Estimates, from a fitted model

ML-estimated C11 [GPa]
cubic Sn₀.₇₃₂₆Zr₀.₀₀₇₄Fe₀.₁₈Mg₀.₀₈Al₂O₄ (Fd-3m), 201
tetragonal Be1 P2 (P4₁2₁2), 143
Cs1 O2 Y1, 174
Hf₂Ga₀.₁Be₁₆.₉, 330
Li2 O11 Rb2 W3, 74
Cr₀.₇Zr₀.₃, 187
Nd2BN3, 212
Ni8N, 297
Tl₀.₀₆Ag₀.₉₄Al₁.₉₇, 138
ScNi7, 241
Rb2SeF6, 28.5
Cd3B12Mo15W2, 466
Zn₀.₇₄Fe₀.₁₈Mg₀.₀₆₄Mn₀.₀₁₆Al₂O₄, 289
Ga₀.₉₆Bi₀.₀₄, 82
F3 Li1 Sr1, 132
Os₀.₃Mn₀.₇, 274